Formula  Space group  Theory  Bulk elastic modulus [GPa]
AgGe4Sb4AsSe18  P21  ML-r2SCAN+rVV10  20.5
CsTi30Ga9C18O6  P-62m  ML-r²SCAN  116
Li2MnAl3O6  R-3m  ML-r²SCAN  162
C3H5N2NaO4S  P21/c  ML-r2SCAN+rVV10  24.4